None of the values below was calculated or measured; each is a machine-learned estimate of what the named method would yield. Some random noise has been added.

Surrogate r2SCAN+rVV10 | the Pt(001)/rutile-type RuO2(100) boundary decorated with 8.4 atoms/nm² of H (remark: this method has passed no lab check, and failed one on pairs that react) | relaxed adhesion energy (work per area to split the interface, minimized over which surface keeps the impurity) | 1.4 J/m2
The surrogate r2SCAN+rVV10 result for the relaxed film-substrate work of separation of the In(101)/fluorite-type CoSi2(110) junction incorporating S at an areal density of 9.0 nm^-2 (remark: this method has passed no lab check, and failed one on pairs that react) is about 0.90 J/m².
Modelling the Mg_Si substitutional defect sitting between the Pt3Si film and the SiGe(110) surface (remark: an idealized interface) with surrogate r2SCAN, one finds that the bulk-to-interface transfer energy (dopant energy at the best interface site minus that in the semiconductor) is about -2.52 eV.
Turning to substitutional Be at the junction of Zn (hcp) and Si(001) (remark: an idealized interface), the surrogate r2SCAN best-site segregation energy amounts to about -1.4 eV.
What does surrogate HSE06 give for the binding energy (neutral pair relative to its separate neutral parts, positive if bound) of ZnSe with a single Zr atom replacing Zn sitting right next to one N atom in an interstitial position? 4.37 eV.
Question: For the O monovacancy with Ca at a site normally held by La as its nearest neighbour in La2O3 (P-3m1) (remark: all defects neutral), what is the binding energy in surrogate HSE06? Answer: 4.0 eV.
In this work, the interface segregation energy for the Hf_i defect at an interface site in the Au/Ge(111) stack (remark: an idealized interface) at the surrogate r2SCAN level is -2.13 eV.
Surrogate HSE06 predicts the interstitial-to-cluster binding energy for the complex formed when the O interstitial joins the vacancy-dopant cluster BiV in silicon (remark: all defects neutral) to be about 2.0 eV.
This section concerns Ba occupying one Zn site and one Fe atom in place of a host Zn atom in adjacent positions in the ZnSe lattice (remark: all defects neutral), whose pairwise binding energy in surrogate HSE06 is 1.06 eV.
